Surrogate-model predictions

ML-predicted HSE06 predicts that one Mo atom in place of a host In atom immediately neighbouring an extra H atom between lattice sites in bixbyite In2O3 (space group Ia-3) (remark: shallow levels aren't counted) has a E(+4/+3) − E_VBM of 1.32 eV.
ML-estimated HSE06 predicts that N on O's site next to a vacancy of Zr in HfZrO4 (space group Pc) (an ordered alloy) (remark: shallow levels aren't counted) has a thermodynamic +3/+1 level above the valence band of 1.88 eV.